{"compound": "KCrP2S6", "space_group": "P-1, no. 2", "method": "ML-DFT-r2SCAN", "bulk modulus [GPa]": 21.5}
{"compound": "Sc2Ge7Sb7Pt3Au3", "space_group": "R-3c, no. 167", "method": "ML-DFT-r2SCAN", "bulk modulus [GPa]": 94}
{"compound": "HgSiSe3", "space_group": "C2221, no. 20", "system": "(201) slab", "method": "ML-r²SCAN+rVV10", "ionization energy [eV]": 5.88}
{"compound": "W2B on SiGe(110)", "method": "ML-r²SCAN with HSE06 band edges", "remark": "this method failed a lab check", "electron barrier [eV]": 0.60}
{"compound": "Rb2PtSe2", "space_group": "Immm, no. 71", "method": "ML-DFT-HSE06", "electronic permittivity": 5.13}
{"compound": "Fe4O3F9", "space_group": "P1", "method": "ML-r²SCAN+U", "shear modulus [GPa]": 32.3}
{"compound": "Cd(10-10)/h-BN monolayer junction", "method": "ML-r²SCAN+rVV10 with HSE06 band edges", "remark": "this method failed a lab check", "electron barrier [eV]": 2.71}
{"compound": "ZrSiSe(001)/Y2Ti2O7(110) contact", "method": "ML-r²SCAN+rVV10 with HSE06 band edges", "remark": "this method failed a lab check", "electron barrier [eV]": 1.80}
{"compound": "La3P2", "space_group": "C2/m, no. 12", "system": "(30-1) slab", "method": "ML-DFT-r2SCAN", "work function [eV]": 2.73}
{"compound": "NbB–diamond(111) interface", "method": "ML-DFT-r2SCAN", "interface energy [J/m²]": 3.94}
{"compound": "Li2AgCeBr8", "space_group": "P63/m, no. 176", "method": "ML-r²SCAN+U", "hole mass [m_e]": 2.94}
{"compound": "BaSr7Cu8F48", "space_group": "P21", "method": "ML-DFT-HSE06", "electronic permittivity": 3.04}
{"compound": "Sr3Al2N4", "space_group": "C2/c", "system": "Sr on Al's site", "method": "ML-DFT-HSE06", "remark": "further charges may be stable", "transition level above valence band (0/-1) [eV]": 0.94}
{"compound": "BaAgAuS2", "space_group": "Cmme, no. 67", "system": "(001) slab, from the bulk band edges", "method": "ML-DFT-r2SCAN", "ionization energy [eV]": 4.22}
{"compound": "In(101)/AlSb(110) contact", "method": "ML-r²SCAN+rVV10 with HSE06 band edges", "remark": "this method failed a lab check", "electron barrier [eV]": 1.08}
{"compound": "film of KErTe2(10-14) on BaAgP(0001)", "method": "ML-r²SCAN+rVV10 with HSE06 band edges", "remark": "4f levels left out", "valence offset (film less substrate) [eV]": -1.86}
{"compound": "IrPtZn6", "space_group": "Pmm2, no. 25", "method": "ML-DFT-r2SCAN", "bulk modulus [GPa]": 152}
{"compound": "SrCaSn", "space_group": "Pnma, no. 62", "system": "(101) slab, from the bulk band edges", "method": "ML-DFT-HSE06", "ionization energy [eV]": 3.13}
{"compound": "amorphous CoH (atomic ratio Co:H = 88:12, 1.967 g/cm3)", "method": "ML-r²SCAN+rVV10", "remark": "a learned potential made the glass", "formation energy [eV/atom]": 0.19}
{"compound": "amorphous Tm2O3/SiGe heterojunction", "method": "ML-r²SCAN with hybrid band edges", "remark": "a learned potential made the glass; this method failed a lab check; 4f levels left out", "electron barrier [eV]": 2.04}
{"compound": "Ta2ZnTc", "space_group": "Fm-3m, no. 225", "method": "ML-DFT-r2SCAN", "bulk modulus [GPa]": 218}
{"compound": "Al3O", "space_group": "P63/mcm", "system": "(10-10) surface", "method": "ML-DFT-r2SCAN", "surface energy [J/m²]": 0.74}
{"compound": "In(001)/GeS monolayer junction", "method": "ML-r²SCAN+rVV10", "unrelaxed work of separation [J/m²]": 0.46}
{"compound": "RbAg3Te2", "space_group": "C2/m, no. 12", "system": "(001) slab", "method": "ML-r²SCAN+rVV10", "ionization energy [eV]": 2.63}
{"compound": "amorphous AlAsTe (atomic ratio Al:As:Te = 20:24:56)", "method": "an ML model of a learned potential", "density [g/cm³]": 4.95}
{"compound": "amorphous Si21.5La8.5In3.2Zr2.1O64.7", "method": "ML-r²SCAN+rVV10", "remark": "a learned potential made the glass", "density [g/cm³]": 3.98}
{"compound": "MgZnSe2", "space_group": "Pmn21, no. 31", "system": "S_Se", "method": "an ML model of the study of a defect (r²SCAN+rVV10, against HSE06's band edges, with one trapped carrier's self-interaction removed)", "remark": "further charges may be stable", "defect's formation energy in mid-gap, under the growth that favours it [eV]": 0.13}
{"compound": "amorphous As83Mg17 oxynitride with 30% N", "method": "ML-DFT-r2SCAN", "remark": "a learned potential made the glass", "formation energy [eV/atom]": -1.50}
{"compound": "amorphous Si57La29Ti14 oxynitride with 20% N", "method": "ML-DFT-r2SCAN", "remark": "a learned potential made the glass", "estimated gap with tail states [eV]": 2.56}
{"compound": "CsLaF4", "space_group": "P21/m, no. 11", "method": "ML-DFT-r2SCAN", "formation energy [eV per atom]": -3.88}
{"compound": "Hf4FeIr", "space_group": "I422", "method": "ML-DFT-r2SCAN", "formation energy [eV per atom]": -0.41}
{"compound": "TiOTe", "space_group": "P213, no. 198", "method": "ML-DFT-r2SCAN", "mean lattice thermal conductivity with one isotope of each element at 300 K by the Boltzmann equation in r2SCAN [W/(m K)]": 6.3}